Estimates for ideal, clean interfaces

P63/mmc Cr2AlC(0001) on R-3m Tl2O(0001) by estimated r2SCAN+rVV10 (remark: this method failed a lab check: work of separation) → interface separation energy 1.8 J m-2
R-3c LaAlO3(11-20) on Pnma GaO2H(100) by estimated r2SCAN+rVV10 → interface separation energy 1.7 J m-2
CaFe2O4-type SrY2O4(001) with an orthorhombic Ag3PS4(100) overlayer by estimated r2SCAN+rVV10 → interface separation energy 0.8 J m-2
cubic Rb2TeCl6(111) with a cubic LiCl(100) overlayer by estimated r2SCAN+rVV10 → interface separation energy 0.2 J m-2
orthorhombic CsS(010) with a trigonal CaI2(0001) overlayer by estimated r2SCAN+rVV10 → interface separation energy 0.2 J m-2
I41md TaP(001) on Im-3m Fe(110) by estimated r2SCAN+rVV10 → interface separation energy 4.5 J m-2
film of CoAl(110) on rhombohedral trifluoride-structured AlF3(01−12) by estimated r2SCAN+rVV10 (remark: this method failed a lab check: a work of adhesion's change between two substrates) → work of interfacial separation per unit area 0.5 J m-2
Be(0001) on SrMoO4(001) (scheelite structure) by estimated r2SCAN+rVV10 (remark: this method failed a lab check: a work of adhesion's change between two substrates) → work of interfacial separation per unit area 0.5 J m-2
Fd-3m LaPt2(110) on P4/mcc NbTe4(110) by estimated r2SCAN+rVV10 → interface separation energy 1.8 J m-2
orthorhombic RuB2(001) with a fcc Rh(110) overlayer by estimated r2SCAN+rVV10 → interface separation energy 4.7 J m-2
fcc Au(110) with a cubic LaNi2(100) overlayer by estimated r2SCAN+rVV10 → interface separation energy 3.1 J m-2
orthorhombic BaTiO3(010) with a tetragonal Cu2CdSnS4(001) overlayer by estimated r2SCAN+rVV10 → interface separation energy 0.6 J m-2
orthorhombic La2TiO5(100) with a fluorite ThO2(110) overlayer by estimated r2SCAN+rVV10 → interface separation energy 1.6 J m-2
hexagonal Sc5Si3(10-10) with a fcc Co(110) overlayer by estimated r2SCAN+rVV10 → interface separation energy 4 J m-2
γ′-Cu3Al(100) with a hexagonal Nb2GaC(0001) overlayer by estimated r2SCAN+rVV10 → interface separation energy 4.2 J m-2
C2/m NbAs2(20-1) on P63mc CdSe(10-10) by estimated r2SCAN+rVV10 (remark: this method failed a lab check: work of separation) → interface separation energy 0.8 J m-2